According to ML-r2SCAN+rVV10 and r2SCAN, triclinic Ga2HgS3Te3Zn2 in P1, #1 has a largest longitudinal piezoelectric voltage constant of 37 mV m/N. According to ML-r2SCAN, NbRuAs in F-43m has a largest longitudinal piezoelectric voltage constant of 12 mV m/N. According to ML-r2SCAN, orthorhombic Ga4MgO7 in Pmn2_1, #31 has a largest longitudinal piezoelectric voltage constant of 241 mV m/N. At the ML-r2SCAN level, orthorhombic GePSbZn in I2_12_12_1, #24 shows a largest longitudinal piezoelectric voltage constant of 9 mV m/N. At the ML-PBEsol+U level, orthorhombic Mg3O7Ru2 in Cmc2_1, #36 shows a largest longitudinal piezoelectric voltage constant of 22 mV m/N. According to ML-r2SCAN, orthorhombic CaN2O3Sc2Si in P2_12_12_1, #19 has a largest longitudinal piezoelectric voltage constant of 12 mV m/N. At the ML-r2SCAN+rVV10 and r2SCAN level, trigonal ordered CdSe0.5Te0.5 in P3m1, #156 shows a largest longitudinal piezoelectric voltage constant of 67 mV m/N. According to ML-r2SCAN, tetragonal As4BeMgSn2 in I-42d, #122 has a largest longitudinal piezoelectric voltage constant of 4 mV m/N. At the ML-r2SCAN+U and HSE06 level, rhombohedral B4GdIn3O12 in R32, #155 shows a largest longitudinal piezoelectric voltage constant of 71 mV m/N. At the ML-r2SCAN level, hexagonal Ba3Ge2O34Si6Ta6 in P-62m, #189 shows a largest longitudinal piezoelectric voltage constant of 24 mV m/N. According to ML-r2SCAN, tetragonal ordered Zn0.5Cd0.5GaSnAs3 in I-4, #82 has a largest longitudinal piezoelectric voltage constant of 8 mV m/N. According to ML-r2SCAN, triclinic CuO6Si2Zn in P1, #1 has a largest longitudinal piezoelectric voltage constant of 122 mV m/N. At the ML-r2SCAN level, monoclinic BaCaMgO7Si2 in P2_1, #4 shows a largest longitudinal piezoelectric voltage constant of 42 mV m/N. According to ML-r2SCAN, CdSnAsP in I212121 has a largest longitudinal piezoelectric voltage constant of 5 mV m/N. According to ML-r2SCAN+U and HSE06, tetragonal Ca3FeO7Sb in I4mm, #107 has a largest longitudinal piezoelectric voltage constant of 99 mV m/N. At the ML-r2SCAN+rVV10 and r2SCAN level, orthorhombic ordered Zr0.5Ti0.5Se2 in Cmc2_1, #36 shows a largest longitudinal piezoelectric voltage constant of 42 mV m/N. According to ML-r2SCAN+rVV10 and r2SCAN, Cd2SeO in I-42d has a largest longitudinal piezoelectric voltage constant of 104 mV m/N. According to ML-r2SCAN+U and HSE06, tetragonal magnesium molybdate in I4_1md, #109 has a largest longitudinal piezoelectric voltage constant of 17 mV m/N. At the ML-r2SCAN level, monoclinic ordered Ta0.5Nb0.5Al0.5Ga0.5WS5 in P2_1, #4 shows a largest longitudinal piezoelectric voltage constant of 23 mV m/N. According to ML-r2SCAN, orthorhombic As4S9Sr3 in Pna2_1, #33 has a largest longitudinal piezoelectric voltage constant of 78 mV m/N. At the ML-r2SCAN+U and HSE06 level, orthorhombic CaO10P4 in Pmm2, #25 shows a largest longitudinal piezoelectric voltage constant of 141 mV m/N. At the ML-r2SCAN level, trigonal InO6TeY in P312, #149 shows a largest longitudinal piezoelectric voltage constant of 13 mV m/N. According to ML-r2SCAN+rVV10 and r2SCAN, RbNdZrS4 in P21 has a largest longitudinal piezoelectric voltage constant of 43 mV m/N. According to ML-r2SCAN, tetragonal O4PbSi in I4_1md, #109 has a largest longitudinal piezoelectric voltage constant of 10 mV m/N.